## La2Mg2Te5 in R-3m, Sn on Te's site
ML-HSE06 results
remark: further charges may be stable
transition level above valence band (0/-1): 1.0 eV